Approximate values from a learned model for materials that may not exist

| formula | symmetry | system | method | remark | result |
|---|---|---|---|---|---|
| ML MoSe$_{2}$ supported on Mo (100) | - | - | ML-r2SCAN+rVV10 with HSE06 band edges | this method failed a lab check | n-type Schottky barrier height 0.75 eV |
| Al$_{7}$CrW$_{12}$O$_{48}$ | P1, no. 1 | - | ML-DFT-r2SCAN | - | electron effective mass m* 12.5 mₑ |
| Na$_{3}$Sr$_{3}$Te$_{4}$O$_{18}$ | P$\bar{1}$, no. 2 | magnesium-on-strontium substitution (Mg$_{\mathrm{Sr}}$), in the growth that favours it most | ML-r2SCAN with HSE06 band edges | further charges may be stable | formation energy ΔE$_{f}$ with the Fermi level at the center of the bandgap 1.27 eV |
| Tl$_{3}$Ag$_{5}$Sn$_{2}$F$_{14}$ | P$\bar{1}$, no. 2 | - | ML-DFT-r2SCAN | - | formation energy -1.92 eV/atom |
| ScCu$_{2}$Ga/AlN (10$\bar{1}$0) Schottky contact | - | - | ML-r2SCAN with HSE06 band edges | this method failed a lab check | n-type Schottky barrier height 2.44 eV |
| Si$_{20}$S$_{39}$ | P1, no. 1 | chlorine-on-sulfur substitution (Cl$_{\mathrm{S}}$), in the growth that favours it most | ML-r2SCAN+rVV10 with HSE06 band edges | further charges may be stable | formation energy ΔE$_{f}$ with the Fermi level at the center of the bandgap 1.12 eV |
| Sr3GeO5 | P4/ncc | C on O's site | ML-r2SCAN with HSE06 band edges | further charges may be stable | ε(0/+) − E$_{v}$ 1.90 eV |
| P$_{0.69}$Zr$_{0.31}$O$_{2.34}$ glass | - | - | ML-r2SCAN with HSE06's shift | a learned potential made the glass; this method failed a lab check | predicted E$_{Tauc}$ 5.86 eV |